BaSrPd3 (Cmcm) / ML-r2SCAN / longitudinal acoustic velocity 3.40 km s⁻¹
Tl2PuTa3O12 (#166) / ML-r2SCAN shifted to the HSE06 gap / predicted absorption onset relative to the band gap 0.262 eV